# Machine-learning estimates for materials that may not exist

## Al(110)/BiGaO₃(001) stack
ML-r2SCAN+rVV10 with HSE06 band edges results
remark: this method failed a lab check
φBn: 0.36 eV

## PtCoO₂(011̄2)/hexagonal MoS₂(0001) stack
ML-r2SCAN+rVV10 with HSE06 band edges results
remark: this method failed a lab check
φBn: 0.58 eV

## YPt₃(100)/TeO₂(101) stack
ML-r2SCAN+rVV10 with HSE06 band edges results
remark: this method failed a lab check
φBn: 1.59 eV

## Ag₂F(101̄0)/RbTbS₂(0001) stack
ML-r2SCAN+rVV10 with HSE06 band edges results
remark: this method failed a lab check; 4f levels left out
φBn: 2.89 eV

## Pm-3n Nb3Te(100) on I-42d AgAlTe2(110), fit 2
ML-r2SCAN+rVV10 with HSE06 band edges results
remark: this method failed a lab check
φBn: 1.01 eV

## P63/mmc Ti2AlN(0001) on I-42d AgInTe2(001)
ML-r2SCAN+rVV10 with HSE06 band edges results
remark: this method failed a lab check
φBn: 0.41 eV

## TiN(100)/TeO₃(112̄0) stack
ML-r2SCAN+rVV10 with HSE06 band edges results
remark: this method failed a lab check
φBn: -0.19 eV

## P4/mmm FePt(100) on Aem2 Bi2TeO5(100)
ML-r2SCAN+rVV10 with HSE06 band edges results
remark: this method failed a lab check
φBn: 0.96 eV

## NiAl(110)/RbErS₂(101̄4) stack, fit 3
ML-r2SCAN+rVV10 with HSE06 band edges results
remark: this method failed a lab check; 4f levels left out
φBn: 1.04 eV

## NbSi₂(101̄0)/Zn₂V₂O₇(111) stack
ML-r2SCAN+rVV10 with HSE06 band edges results
remark: this method failed a lab check
φBn: 0.33 eV

## NdZn(110)/CaHg₂As₂(0001) [P3̄m1] stack
ML-r2SCAN+rVV10 with HSE06 band edges results
remark: this method failed a lab check; 4f levels left out
φBn: -0.15 eV

## PtGe(101)/MoSe₂(0001) stack
ML-r2SCAN+rVV10 with HSE06 band edges results
remark: this method failed a lab check
φBn: 0.61 eV

## IrO₂(101)/ZnF₂(101) stack
ML-r2SCAN+rVV10 with HSE06 band edges results
remark: this method failed a lab check
φBn: 2.07 eV

## Tm(101̄0)/RbDyS₂(101̄4) stack
ML-r2SCAN+rVV10 with HSE06 band edges results
remark: this method failed a lab check; 4f levels left out
φBn: 0.25 eV

## Au(110)/ZnAl₂O₄(110) stack
ML-r2SCAN+rVV10 with HSE06 band edges results
remark: this method failed a lab check
φBn: 2.80 eV

## Cmcm YGe(010) on F-43m GaAs(100), fit 2
ML-r2SCAN+rVV10 with HSE06 band edges results
remark: this method failed a lab check
φBn: 0.81 eV

## TiRu(110)/RuAs₂(010) stack
ML-r2SCAN+rVV10 with HSE06 band edges results
remark: this method failed a lab check
φBn: -0.04 eV

## Sb(011̄5)/K₂Te(111) stack
ML-r2SCAN+rVV10 with HSE06 band edges results
remark: this method failed a lab check
φBn: 1.97 eV

## Pb(111)/Li₂Se(111) stack
ML-r2SCAN+rVV10 with HSE06 band edges results
remark: this method failed a lab check
φBn: 1.89 eV

## Ta₂Se₃(101̄)/InS(010) stack
ML-r2SCAN+rVV10 with HSE06 band edges results
remark: this method failed a lab check
φBn: 0.56 eV

## Nb(110)/Mg₃BN₃(101̄2) stack
ML-r2SCAN+rVV10 with HSE06 band edges results
remark: this method failed a lab check
φBn: 0.41 eV

## Sr(0001)/AlN(112̄0) stack
ML-r2SCAN+rVV10 with HSE06 band edges results
remark: this method failed a lab check
φBn: 2.46 eV

## δ-NbN(100)/CrI₃(0001) stack
ML-r2SCAN+rVV10 with HSE06 band edges results
remark: this method failed a lab check
φBn: 0.57 eV

## HfC(100)/Zn₃P₂(001) stack
ML-r2SCAN+rVV10 with HSE06 band edges results
remark: this method failed a lab check
φBn: 1.07 eV

## HfB₂(0001)/cubic ZnS(110) stack
ML-r2SCAN+rVV10 with HSE06 band edges results
remark: this method failed a lab check
φBn: 0.73 eV

## Hf₅Ge₃(0001)/InAs(110) stack
ML-r2SCAN+rVV10 with HSE06 band edges results
remark: this method failed a lab check
φBn: -0.33 eV

## Fm-3m Cu(111) on Fm-3m LiF(100)
ML-r2SCAN+rVV10 with HSE06 band edges results
remark: this method failed a lab check
φBn: 5.58 eV

## Ta(110)/IrAs₃(100) stack
ML-r2SCAN+rVV10 with HSE06 band edges results
remark: this method failed a lab check
φBn: 1.03 eV

## Mo(100)/Sr₃GeO(010) stack
ML-r2SCAN+rVV10 with HSE06 band edges results
remark: this method failed a lab check
φBn: 0.77 eV

## P213 CoSi(110) on R-3m Bi2Te3(0001)
ML-r2SCAN+rVV10 with HSE06 band edges results
remark: this method failed a lab check
φBn: -0.63 eV

## Ag₃Sn(001)/BaCO₃(001) stack
ML-r2SCAN+rVV10 with HSE06 band edges results
remark: this method failed a lab check
φBn: 3.27 eV

## Fm-3m Rh(111) on I-42d CuInS2(101)
ML-r2SCAN+rVV10 with HSE06 band edges results
remark: this method failed a lab check
φBn: 0.32 eV